## Nb3Mn8In (Cm)
ML-r²SCAN results
best-axis ρλ: 26 ×10⁻¹⁶ Ω m²

## Ca3La3Hf3Co (Pbcm)
ML-r²SCAN results
best-axis ρλ: 24 ×10⁻¹⁶ Ω m²

## HfRhZn2 (Pmmn)
ML-r²SCAN results
best-axis ρλ: 13 ×10⁻¹⁶ Ω m²

## HfAgP2 (P4/nmm)
ML-r²SCAN results
best-axis ρλ: 13 ×10⁻¹⁶ Ω m²

## MnPt5Zn6 (R-3)
ML-r²SCAN results
best-axis ρλ: 14 ×10⁻¹⁶ Ω m²

## La2Fe5Cu12 (R-3m)
ML-r²SCAN results
best-axis ρλ: 17 ×10⁻¹⁶ Ω m²

## LaSc5Rh4 (P4/mmm)
ML-r²SCAN results
best-axis ρλ: 16 ×10⁻¹⁶ Ω m²

## Ca7NiAg3Bi3Sb6 (Pmn21)
ML-r2SCAN+rVV10 results
best-axis ρλ: 58 ×10⁻¹⁶ Ω m²